A fitted model's guesses (not simulated directly)

We ran ML-r2SCAN on ScInGe (P21/c) and found that its ε_2^inter(0.5 eV) is 57.
When La3Mg2 (C2/c) is calculated with ML-r2SCAN, the ε_2^inter(0.5 eV) is 85.
When MoBa2 intermetallic (C2/m, no. 12) is calculated with ML-r²SCAN+rVV10, the ε_2^inter(0.5 eV) is 37.8.
When Al6AuSc5 intermetallic (Immm, no. 71) is calculated with ML-r2SCAN, the ε_2^inter(0.5 eV) is 56.
We ran ML-r2SCAN on YPt2Ga2 intermetallic (I4/mmm, no. 139) and found that its ε_2^inter(0.5 eV) is 65.
We ran ML-r2SCAN on Ag5ZnAl2 intermetallic (I4/mmm, no. 139) and found that its ε_2^inter(0.5 eV) is 39.6.
When Sr5BaMg6 (Immm) is calculated with ML-r2SCAN, the ε_2^inter(0.5 eV) is 64.
When barium nickel bismuth arsenide (BaNi13BiAs5) (P21/m, no. 11) is calculated with ML-r2SCAN, the ε_2^inter(0.5 eV) is 87.
When Ge3IrIn (Pmmn, no. 59) is calculated with ML-r2SCAN, the ε_2^inter(0.5 eV) is 38.7.
When Zn2ZrIn3 (Cmmm) is calculated with ML-r2SCAN, the ε_2^inter(0.5 eV) is 31.6.
When Hf4P3O (R-3m, no. 166) is calculated with ML-r2SCAN, the ε_2^inter(0.5 eV) is 58.
When BaNiCuIr intermetallic (P-3m1, no. 164) is calculated with ML-r2SCAN, the ε_2^inter(0.5 eV) is 31.0.
When SiPt2Ga2 (P-3m1, no. 164) is calculated with ML-r2SCAN, the ε_2^inter(0.5 eV) is 20.7.
When Sr5Bi8PdRh5 (Ibam) is calculated with ML-r²SCAN+rVV10, the ε_2^inter(0.5 eV) is 59.
We ran ML-r2SCAN on LaMg5Sn5As9 (P-4m2) and found that its ε_2^inter(0.5 eV) is 7.2.
We ran ML-r2SCAN on SrLaCuSn3 intermetallic (Fmmm, no. 69) and found that its ε_2^inter(0.5 eV) is 23.5.
We ran ML-r2SCAN on Dy2PtP (Amm2) and found that its ε_2^inter(0.5 eV) is 15.2.
When GdRhGa3 intermetallic (I4mm, no. 107) is calculated with ML-r2SCAN, the ε_2^inter(0.5 eV) is 65.
When La3Sb2As (Immm, no. 71) is calculated with ML-r²SCAN+rVV10, the ε_2^inter(0.5 eV) is 8.3.
We ran ML-r²SCAN+rVV10 on Sr2AgSc intermetallic (Amm2, no. 38) and found that its ε_2^inter(0.5 eV) is 60.
We ran ML-r2SCAN on Cr2SiFe (F-43m, no. 216) and found that its ε_2^inter(0.5 eV) is 16.7.
When Zr6AgGa5 intermetallic (Immm, no. 71) is calculated with ML-r2SCAN, the ε_2^inter(0.5 eV) is 60.
When Ca3HgZn8 intermetallic (Pm, no. 6) is calculated with ML-r2SCAN, the ε_2^inter(0.5 eV) is 99.
We ran ML-r2SCAN on lanthanum nickel tin germanide (LaNi2SnGe) (P4/nmm, no. 129) and found that its ε_2^inter(0.5 eV) is 54.
When In5Ni2Pt intermetallic (I-42m, no. 121) is calculated with ML-r2SCAN, the ε_2^inter(0.5 eV) is 87.
When titanium tantalum carbide (TiTaC) (I4/mmm, no. 139) is calculated with ML-r2SCAN, the ε_2^inter(0.5 eV) is 40.0.
When barium calcium gallium phosphide (BaCaGaP2) (Fmm2, no. 42) is calculated with ML-r2SCAN, the ε_2^inter(0.5 eV) is 4.7.
We ran ML-r2SCAN on strontium lutetium aluminum germanide (SrLu2Al2Ge2) (R-3m, no. 166) and found that its ε_2^inter(0.5 eV) is 17.7.
We ran ML-r²SCAN+rVV10 on Pd2SbPo2 (P-3m1) and found that its ε_2^inter(0.5 eV) is 85.
We ran ML-r2SCAN on Ca2Li4Zn3Al intermetallic (P-4m2, no. 115) and found that its ε_2^inter(0.5 eV) is 83.
We ran ML-r2SCAN on Mg2LaPt2In3 intermetallic (Amm2, no. 38) and found that its ε_2^inter(0.5 eV) is 74.
We ran ML-r2SCAN on calcium palladium silicide (Ca3PdSi3) (Cmcm, no. 63) and found that its ε_2^inter(0.5 eV) is 16.1.